ML-r2SCAN meta-GGA predicts that Lu5Cr2B6 (space group R-3m) has a −Re(ε)/Im(ε) at a wavelength of 633 nm of 0.00.